Machine-learning estimates, not calculations

ML-HSE run on monoclinic HfO2, N-Li pair (N_O–Li_Hf) (remark: shallow levels aren't counted) finished: transition level above valence band (0/-1) = 2.6 eV
surrogate HSE run on 4H-SiC (P63mc), Mg-B pair (Mg_C–B_C) (remark: shallow levels aren't counted) finished: transition level above valence band (+1/0) = 1.02 eV
ML-estimated HSE run on theta-Al2O3 (C2/m), vacancy-Zn pair (V_Al–Zn_Al) (remark: shallow levels aren't counted) finished: transition level above valence band (0/-1) = 1.3 eV